Surrogate-model predictions for real and hypothetical materials:

monoclinic HgPtTe₄ in C2/m, no. 12 / ML-r²SCAN+rVV10 / cohesive energy with spin-orbit coupling 2.8 eV/atom
triclinic Ca₂Ga₂Rh in P1̄, no. 2 / ML-r²SCAN / density 4.8 g/cm³
TbAl3(LaO3)4 in R32 / ML-r²SCAN / vibrational free energy (600 K) -49 meV/atom
hexagonal Ga₃Ir₃PSr₂Zn in P6̄, no. 174 / ML-r²SCAN / interband ε2 (2 eV) 18
monoclinic C₂H₆O₆P₂Pu in P2₁/c, no. 14 / ML-r²SCAN+rVV10 / distance to the next valence band of its spin 0.00 eV
BaGeSi in P-4b2 / ML-r²SCAN / absorption of a small sphere in water (700 to 1350 nm) 6.3 μm²/μm³
HfBi2Pd4Au2 in Pmma / ML-r²SCAN / density 14 g/cm³
tetragonal Ag₆Ba₆Cu₃Ga₂₁Pt₂₆ in P4mm, no. 99 / ML-r²SCAN / plasmonic quality −ε1/ε2 at 633 nm 0.4